Estimates for ideal, clean interfaces

When rhombohedral perovskite PrAlO₃(01-12) on cubic Si(110) is calculated with ML-predicted r²SCAN+rVV10, the work of separation is 1.68 J/m².

We ran ML-predicted r²SCAN+rVV10 on hexagonal LaSeF(10-12) on rhombohedral RbSmO₂(10-11) and found that its work of separation is 0.9 J/m².

We ran ML-predicted r²SCAN+rVV10 on Fm-3m Xe(110) on P63/mmc WS2(0001) and found that its work of separation is 0.12 J/m².

When P4/mmm NbIr(110) on P21/m Bi2In4S9(100) is calculated with ML-predicted r²SCAN+rVV10 (remark: this method failed a lab check: work of separation), the work of separation is 2.03 J/m².

When cubic KBr(100) on ferroelectric orthorhombic HfO₂(100) is calculated with ML-predicted r²SCAN+rVV10, the work of separation is 0.36 J/m².

We ran ML-predicted r²SCAN+rVV10 on orthorhombic Sr₂PdO₃(001) on cubic BaSnO₃(110) and found that its work of separation is 0.92 J/m².

When D03 Fe₃Si(111) on trigonal TiSe₂(0001) is calculated with ML-predicted r²SCAN+rVV10, the work of separation is 1.61 J/m².

When V(110)/Li₂SiO₃(100) is calculated with ML-predicted r²SCAN+rVV10 (remark: this method failed a lab check: a work of adhesion's change between two substrates), the work of separation is 0.89 J/m².

When cubic YMg(110) on cubic TaC(100) is calculated with ML-predicted r²SCAN+rVV10, the work of separation is 2.62 J/m².

When orthorhombic AuSn₄(010) on chalcopyrite-type CuPN₂(101) is calculated with ML-predicted r²SCAN+rVV10 (remark: this method failed a lab check: work of separation), the work of separation is 1.77 J/m².

We ran ML-predicted r²SCAN+rVV10 on P-6m2 LiPd(10-11) on P63/mmc PdTe(0001) and found that its work of separation is 2.29 J/m².

We ran ML-predicted r²SCAN+rVV10 on P-62m TaN(10-11) on Fm-3m HfO2(111) (remark: this method failed a lab check: work of separation) and found that its work of separation is 1.98 J/m².

When Ccce AuSn4(010) on P63/mmc VP(10-10) is calculated with ML-predicted r²SCAN+rVV10, the work of separation is 1.28 J/m².

We ran ML-predicted r²SCAN+rVV10 on Fm-3m Cu(100) on R-3c GaF3(01-12) (remark: this method failed a lab check: work of separation) and found that its work of separation is 0.62 J/m².

When cubic Fe(100) on orthorhombic PtF₄(100) is calculated with ML-predicted r²SCAN+rVV10 (remark: this method failed a lab check: work of separation), the work of separation is 2.44 J/m².

We ran ML-predicted r²SCAN+rVV10 on Ce(111) on BaO(110) (rock salt structure) (remark: this method failed a lab check: a work of adhesion's change between two substrates) and found that its work of separation is 1.67 J/m².

We ran ML-predicted r²SCAN+rVV10 on tetragonal Ti₅Te₄(110) on tetragonal TaO₂(110) and found that its work of separation is 1.28 J/m².

We ran ML-predicted r²SCAN+rVV10 on Cmcm YSi(010) on P63/mmc PtSn(10-10) and found that its work of separation is 1.8 J/m².

We ran ML-predicted r²SCAN+rVV10 on monoclinic Co₂Al₉(011) on hexagonal NbSe₂(0001) and found that its work of separation is 1.49 J/m².

When tetragonal Ti₅Te₄(110) on tetragonal ScPO₄(110) is calculated with ML-predicted r²SCAN+rVV10 (remark: this method failed a lab check: work of separation), the work of separation is 0.42 J/m².

When orthorhombic WP₂(021) on rhombohedral Bi(0001) is calculated with ML-predicted r²SCAN+rVV10, the work of separation is 0.7 J/m².

We ran ML-predicted r²SCAN+rVV10 on monoclinic TaSb₂(10-1) on tetragonal TaP(001) and found that its work of separation is 2.67 J/m².

We ran ML-predicted r²SCAN+rVV10 on rhombohedral AlF₃(10-11) on β-TeO₃(0001) and found that its work of separation is 1.44 J/m².

When trigonal BeF₂(10-10) on hexagonal Na₃Sb(0001) is calculated with ML-predicted r²SCAN+rVV10, the work of separation is 0.74 J/m².

When face-centered cubic Rh(100) on tetragonal Nb₃Si₂(100) is calculated with ML-predicted r²SCAN+rVV10, the work of separation is 5.52 J/m².

We ran ML-predicted r²SCAN+rVV10 on Ti(0001)/BaF₂(111) (remark: this method failed a lab check: a work of adhesion's change between two substrates) and found that its work of separation is 0.97 J/m².

We ran ML-predicted r²SCAN+rVV10 on cubic ScAs(100) on cubic SrS(100) (remark: this method failed a lab check: work of separation) and found that its work of separation is 0.46 J/m².

We ran ML-predicted r²SCAN+rVV10 on R-3m Bi(0001) on Fm-3m NiSi2(111) and found that its work of separation is 0.61 J/m².

When cubic HoTe(100) on B2 SmRh(111) is calculated with ML-predicted r²SCAN+rVV10, the work of separation is 2.01 J/m².

We ran ML-predicted r²SCAN+rVV10 on Pnma TiB(210) on Pm-3m TiTc(110) and found that its work of separation is 4.63 J/m².

We ran ML-predicted r²SCAN+rVV10 on Pnma Ni2Si(001) on Fd-3m MgCu2(100) and found that its work of separation is 3.34 J/m².

We ran ML-predicted r²SCAN+rVV10 on cubic ZnS(111)A on trigonal Ag₂BaS₂(0001) and found that its work of separation is 0.65 J/m².